Crystal; Space group; Method; Plasma energy [eV]
Ca2Ni6CP; Cmmm; ML-DFT-r2SCAN; 2.83
calcium yttrium palladium phosphide CaYPd5P2; C2/m, no. 12; ML-DFT-r2SCAN; 3.06
La3Au3Zn; C2/m; ML-DFT-r2SCAN; 2.69
calcium aluminum cadmium germanide Ca6AlCdGe4; Pnma, no. 62; ML-DFT-r2SCAN; 1.54
Ta-Co-Mo compound Ta3CoMo4; Cccm, no. 66; ML-DFT-r2SCAN; 4.34
Sr5Al5Zn4Fe4As3; P-4m2, no. 115; ML-DFT-r2SCAN; 2.07
praseodymium aluminum germanide Pr2AlGe4; Pnma, no. 62; ML-DFT-r2SCAN; 2.90
In-Ga-Bi compound In7GaBi2; C2/c, no. 15; ML-r2SCAN+rVV10; 5.04
Sc-Mg-Cu compound ScMg3Cu12; P4/mmm, no. 123; ML-DFT-r2SCAN; 5.75
Fe-Zr-Ga compound Fe2ZrGa; Fm-3m, no. 225; ML-DFT-r2SCAN; 3.40
Ho-Pd-Ga compound Ho4PdGa12; Im-3m, no. 229; ML-DFT-r2SCAN; 3.45
titanium ruthenium germanide TiRuGe; Pnma, no. 62; ML-DFT-r2SCAN; 1.55
Y28Zn12NiS12N3; P4/mmm; ML-DFT-r2SCAN; 2.10
Ca6V3Ga11Ni3Pd3; Pmmm; ML-DFT-r2SCAN; 2.16
Y2NiAuAs2; P-6m2; ML-DFT-r2SCAN; 3.34
Mn-Al-Ga-Ni compound MnAlGaNi; P4/nmm, no. 129; ML-DFT-r2SCAN; 4.78
Y12Nb3Te3PSeO4; Cm, no. 8; ML-r2SCAN+rVV10; 1.72
Ti-Cu-Al compound Ti2CuAl5; Pbam, no. 55; ML-DFT-r2SCAN; 4.42
V13Pd3; Amm2; ML-DFT-r2SCAN; 3.03
Mg2Ni18As3P; P2/m, no. 10; ML-DFT-r2SCAN; 2.57
hafnium copper silver antimonide Hf15Cu2AgSb9; C2/m, no. 12; ML-DFT-r2SCAN; 2.49
SrLa2Al3Ge6Pd3; I-4m2, no. 119; ML-DFT-r2SCAN; 3.20
Ba-Zn-Ag compound Ba6ZnAg6; Cc, no. 9; ML-DFT-r2SCAN; 1.79
Y6Fe7Si3C6; Pm; ML-DFT-r2SCAN; 1.22
Nd2Mg10Pa9Ni11Sn6Rh3; Amm2, no. 38; ML-DFT-r2SCAN; 1.46
Te4C3N; Pm-3m, no. 221; ML-DFT-r2SCAN; 5.24
Ca-Cu compound Ca3Cu4; Immm, no. 71; ML-DFT-r2SCAN; 4.73
Au-Mn-Rh compound Au3MnRh4; I4/mmm, no. 139; ML-DFT-r2SCAN; 4.35
Hf-Ru-Ga compound Hf2Ru3Ga; P4/mmm, no. 123; ML-DFT-r2SCAN; 4.79
iridium germanide Ir4Ge3; Pnma, no. 62; ML-DFT-r2SCAN; 2.85
La8HgTeIrSe4S3; R-3m; ML-r2SCAN+rVV10; 2.03
calcium aluminum germanide Ca2AlGe; P42/mmc, no. 131; ML-DFT-r2SCAN; 2.78